Surrogate-model predictions

We ran ML-estimated r²SCAN+rVV10 on Fm-3m Ag(110) on Pm-3m Ti3InN(100) and found that its work of separation is 2.23 J/m².
When the CdS(110) (F-43m)/Bi2O2Se(103) (I4/mmm) interface is calculated with ML-estimated r²SCAN+rVV10, the work of separation is 0.72 J/m².
When the TiRu(111) (Pm-3m)/Sb2Te(0001) (P-3m1) interface is calculated with ML-estimated r²SCAN+rVV10, the work of separation is 3.26 J/m².
We ran ML-estimated r²SCAN+rVV10 on Pm-3m FeRh(100) on I4/m Ga2Te5(121) (remark: this method failed a lab check: work of separation) and found that its work of separation is 2.42 J/m².
We ran ML-estimated r²SCAN+rVV10 on P63/mmc Re(10-10) on Fm-3m ZrN(100) and found that its work of separation is 3.15 J/m².
When the Cs2TeCl6(111) (Fm-3m)/Cu2CdGeS4(010) (Pmn2_1) interface is calculated with ML-estimated r²SCAN+rVV10, the work of separation is 0.24 J/m².
We ran ML-estimated r²SCAN+rVV10 on the V2GaC(0001) (P6_3/mmc)/Ta2N(10-10) (P-31m) interface and found that its work of separation is 4.43 J/m².
We ran ML-estimated r²SCAN+rVV10 on the SrAg5(10-10) (P6/mmm)/PbTe(100) (Fm-3m) interface (remark: this method failed a lab check: work of separation) and found that its work of separation is 1.08 J/m².
When the MoP(0001) (P-6m2)/CoSi2(111) (Fm-3m) interface is calculated with ML-estimated r²SCAN+rVV10, the work of separation is 4.69 J/m².
We ran ML-estimated r²SCAN+rVV10 on Immm Ti3B4(001) on Pmmn Ag3Sn(001) and found that its work of separation is 2.53 J/m².
We ran ML-estimated r²SCAN+rVV10 on Y(0001) in contact with Ru-terminated RuSi(111) (remark: this method has passed no lab check, and failed one on pairs that react) and found that its work of separation is 3.92 J/m².
When the NiGe(101) (Pnma)/RbDyS2(0001) (R-3m) interface is calculated with ML-estimated r²SCAN+rVV10 (remark: this method failed a lab check: work of separation), the work of separation is 0.38 J/m².
We ran ML-estimated r²SCAN+rVV10 on the Mo3Ge(100) (Pm-3n)/Ni(110) (Fm-3m) interface and found that its work of separation is 4.79 J/m².
We ran ML-estimated r²SCAN+rVV10 on the YSe(100) (Fm-3m)/TiH2(101) (I4/mmm) interface and found that its work of separation is 0.98 J/m².
We ran ML-estimated r²SCAN+rVV10 on the Zr5Te6(11-20) (P-3m1)/YAlO3(001) (Pnma) interface (remark: this method failed a lab check: work of separation) and found that its work of separation is 1.22 J/m².
We ran ML-estimated r²SCAN+rVV10 on the Ti6Ge5(010) (Ibam)/CrSi2(10-10) (P6_222) interface (remark: this method failed a lab check: work of separation) and found that its work of separation is 3.73 J/m².
When CuAu(101) in contact with Y2Si2O7(111) is calculated with ML-estimated r²SCAN+rVV10 (remark: this method failed a lab check: a work of adhesion's change between two substrates), the work of separation is 0.71 J/m².
We ran ML-estimated r²SCAN+rVV10 on the Pt(100) (Fm-3m)/LaCu2(0001) (P6/mmm) interface and found that its work of separation is 4.26 J/m².
We ran ML-estimated r²SCAN+rVV10 on the PbTiO3(110) (Pm-3m)/MoO3(100) (Pnma) interface and found that its work of separation is 0.53 J/m².
We ran ML-estimated r²SCAN+rVV10 on Cmce Ga(100) on P42/nmc HgI2(001) (remark: this method failed a lab check: work of separation) and found that its work of separation is 0.34 J/m².
When the Nb(110) (Im-3m)/CuBSe2(110) (I-42d) interface is calculated with ML-estimated r²SCAN+rVV10 (remark: this method failed a lab check: work of separation), the work of separation is 2.43 J/m².
We ran ML-estimated r²SCAN+rVV10 on the NbGa3(101) (I4/mmm)/PdHg(101) (P4/mmm) interface and found that its work of separation is 2.4 J/m².
When Cd(0001) on WB(112) (α-MoB structure) is calculated with ML-estimated r²SCAN+rVV10 (remark: this method has passed no lab check, and failed one on pairs that react), the work of separation is 1.74 J/m².
We ran ML-estimated r²SCAN+rVV10 on Co(0001) in contact with MgB2(10−11) (remark: this method has passed no lab check, and failed one on pairs that react) and found that its work of separation is 3.96 J/m².